Sample: BaBiP2F15. Known ML-estimated room-temperature thermal conductivity: 0.62 W/(m K).
Inset: Cs15Ca3Mo3ClO19; ML-estimated thermal conductivity κ = 0.374 W/(m K).
Moreover, NiSbOs has an ML-estimated thermal conductivity of 15.9 W/m·K.
> what's the room-temperature ML-estimated thermal conductivity κ of CeNi7Sb18?
13.5 W/(m K)
Working with In0.1Lu1.9Si2O7? Remember its ML-estimated room-temperature thermal conductivity is 5.6 W/(m K).
KGa2AgS4 (RT): ML-estimated thermal conductivity = 0.64 W/(m K)